Estimates, from a fitted model

Columns: ML-estimated transverse sound velocity [km·s⁻¹]; ML-estimated Debye temperature Θ_D [kelvin]
Dy2PtI10, 1.17 109
Bi2GeSe4 (space group R-3m, No. 166), 1.78 179
IF3, 1.41 174
Cu2Ga0.09Ge0.91Se3, 2.02 240
intermetallic Tm2InZn2 (space group P4/mbm, No. 127), 2.21 255
Ce5Ge2Ru, 1.82 182
Sc6O5, 4.57 629
lanthanum dysprosium sulfide (LaDy3S6), 2.55 284
intermetallic Ta0.5Mo0.5, 2.44 323
CuBi4N6S5, 1.91 212
Sr(HO)2, 2.54 337
Ca2Sb2S4.9O0.1, 2.29 249
lutetium nickel rhodium antimonide (LuNi0.8Rh0.2Sb), 2.52 297
Ba0.92Fe4Sb8.7Sn3.3 (space group Im-3, No. 204), 2.46 274
Na2S0.83Se0.17, 2.90 346
K2S0.95Se0.05, 2.32 245